# Learned estimates of DFT results for possibly hypothetical materials

## CoHfF6 (space group C2/c)
ML-r²SCAN+U+rVV10 results
estimated energy band gap: 4.1 eV